| formula | symmetry | theory | elastic constant (C13) [GPa] |
|---|---|---|---|
| CaY2AgAu2In3 | Amm2, orthorhombic | ML-r2SCAN | 64 |
| Zr3RhPd2GaAl2 | Amm2, orthorhombic | ML-r2SCAN | 131 |
| Ba2Pt2Cu | Immm, orthorhombic | ML-r2SCAN | 43 |
| Ca15NiIr4O24 | P2, monoclinic | ML-r²SCAN+U | 83 |
| BaRhZnMg | R3m, rhombohedral | ML-r2SCAN | 24 |
| SrPt2Ga2 | Fddd, orthorhombic | ML-r2SCAN | 76 |
| Ti2Co3Ge2 | R3m | ML-r2SCAN | 114 |
| Ti2IrPdCa2Ga2 | P-4m2, tetragonal | ML-r2SCAN | 77 |
| ScMgPt4Si2 | Amm2, orthorhombic | ML-r2SCAN | 123 |
| BiAgPtS3 | P212121 | ML-r2SCAN | 33 |
| TaZn2 | Cmmm, orthorhombic | ML-r2SCAN | 111 |
| Tb5Mg2Al13Co8 | P4/mmm, tetragonal | ML-r2SCAN | 57 |